Surrogate-model predictions

[ML-r2SCAN+rVV10] cubic BAs (111)B/zinc-blende ZnTe (110) interface: ideal work of separation = 0.6 J/m2
[ML-r2SCAN+rVV10] Pm-3m LaMg(110) on P63/mmc Ru(10-11): ideal work of separation = 3.56 J/m2